Predictions of a model fitted to DFT for real and hypothetical materials (not first-principles results):

Task: estimate the ML-r2SCAN result for the (2 0 1) surface of Rh5Pt intermetallic (P4/mmm).
Answer: work function Φ 5.13 eV

Task: estimate the ML-r2SCAN+rVV10 result for the (2 2 1) surface of hafnium niobium germanide Hf2NbGe2 (P4/mbm).
Answer: work function Φ 4.18 eV